Output of a DFT surrogate (not simulated directly)

ML-PBEsol+U run on orthorhombic CaCuO2 (space group Cmmm) finished: static permittivity = 18.3
ML-r2SCAN+rVV10 with HSE06 band edges run on ML α-In2Se3 (octahedral In down)/Pd(111) (remark: this method failed a lab check) finished: electron barrier = -0.20 eV
ML-r2SCAN run on trigonal Sc2Rh5BeB2 (space group P321) finished: bulk modulus = 207 GPa
ML-r2SCAN run on crystalline MoV/a-HfSiO4 stack (remark: a learned potential made the glass; this method failed a lab check) finished: effective work function = 4.21 eV